| Formula | Symmetry | Case | Functional | Remark | Result |
|---|---|---|---|---|---|
| GaIn3Al3Rb3Sb8 | Ibam, No. 72 | - | ML-r2SCAN | - | shear modulus μ 14.8 GPa |
| aluminum monophosphide (AlP) | F-43m, No. 216 | P-site C (C_P), growth conditions most conducive to defect formation | ML-r²SCAN with HSE06 band edges | further charges may be stable | defect formation energy at mid-gap 1.24 eV |
| Mn2InO (manganese indium oxide) | P63/mmc, No. 194 | - | ML-PBEsol | - | formation energy -0.49 eV atom⁻¹ |
| a-HfO2 covered by crystalline Ni3Sn | - | - | ML-r2SCAN | a learned potential made the glass | unrelaxed Wad 0.89 J/m² |
| Mg4SiSn2GeP8 | C2/c, No. 15 | Sn-site Ni (Ni_Sn) | ML-r²SCAN with HSE06 band edges | further charges may be stable | trap level Et − Ev (0/-) 0.77 eV |
| ZnPrAsO | P4/nmm, No. 129 | interstitial F atom (F_i) | an ML model of the study of a defect (r²SCAN, against HSE06's band edges) | further charges may be stable | ΔEf of the defect at midgap under optimal growth conditions for its formation 1.84 eV |
| LiCaAs (lithium calcium arsenide) | P-62m, No. 189 | V_Li migration, ion charge: 3, path: the easiest | ML-r²SCAN on a learned potential's paths | - | activation energy for migration 0.91 eV |
| Pm-3m AuZn(110) on I-42d CuGaSe2(110) | - | - | ML-r²SCAN+rVV10 | this method failed a lab check | ideal work of separation 1.05 J/m² |
| Ca2Ge2As3P | C2, No. 5 | missing P atom (V_P) | ML-DD-RSH-CAM | further charges may be stable | trap level Et − Ev (+/0) 0.60 eV |
| amorphous zinc gallium hafnium indium oxide (Zn0.35Ga0.23Hf0.21In0.21O1.43) | - | - | ML-r²SCAN+rVV10 | a learned potential made the glass | E_form -2.25 eV atom⁻¹ |
| film of a-Al0.5Ti0.5O1.07N0.46 on Si | - | - | ML-r²SCAN with hybrid band edges | a learned potential made the glass; this method failed a lab check | conduction-band offset (Al0.5Ti0.5O1.07N0.46 minus Si) 0.17 eV |
| LuMgInS4 | Imma | - | ML-r2SCAN | - | optical dielectric constant 5.62 |
| Al0.125Ga0.875P/In0.5625Al0.0625Ga0.375As0.625P0.375 on GaAs(110) | - | - | ML-HSE06+SOC | this method failed a lab check | valence-band offset (Al0.125Ga0.875P minus In0.5625Al0.0625Ga0.375As0.625P0.375) -0.41 eV |
| amorphous (Ti0.59Si0.31Hf0.1)O2 | - | - | ML-r²SCAN with HSE06's shift | a learned potential made the glass; this method failed a lab check | predicted optical gap E_opt from Tauc extrapolation 4.29 eV |
| RuAl (110) in contact with Cu2O (111) (cuprite type) | - | - | ML-r²SCAN+rVV10 | this method failed a lab check | ideal work of separation 2.57 J/m² |
| Ba2CaBi2 intermetallic | Cmc21, No. 36 | Bi-site Pb (Pb_Bi), growth conditions most conducive to defect formation | ML-r²SCAN+rVV10 with HSE06 band edges | further charges may be stable | defect formation energy at mid-gap 0.74 eV |